Estimates for ideal, clean interfaces

{"compound": "Fd-3m YNi2(110) on Pnma P2O5(100)", "method": "ML-estimated r2SCAN+rVV10", "remark": "this method failed a lab check: work of separation", "work of separation W_sep [J/m2]": 2.54}
{"compound": "MoS2(0001) [P6_3/mmc] with a Mo(100) [Im-3m] overlayer", "method": "ML-estimated r2SCAN+rVV10", "remark": "this method failed a lab check: work of separation", "work of separation W_sep [J/m2]": 1.89}
{"compound": "Pnma Pt2Ge3(001) on Pnma PdSi(101)", "method": "ML-estimated r2SCAN+rVV10", "work of separation W_sep [J/m2]": 2.15}
{"compound": "Sb2S3(100) [Pnma] with a LaTaO4(100) [P2_1/c] overlayer", "method": "ML-estimated r2SCAN+rVV10", "work of separation W_sep [J/m2]": 0.44}